Rough figures, taken from calculations and perturbed at random

formula & system & theory & remark & result \\
\hline
m-HfO$_2$ & nearest-neighbor C$_{O}$–V$_{O}$ pair & approximate HSE & at or just beyond a band edge in HSE06 & (2−/3−) thermodynamic transition level above the valence band edge 5.98 eV \\
hexagonal La$_2$O$_3$ & nearest-neighbor V$_{O}$–V$_{O}$ pair & approximate HSE & - & (2+/+) thermodynamic transition level above the valence band edge 3.89 eV \\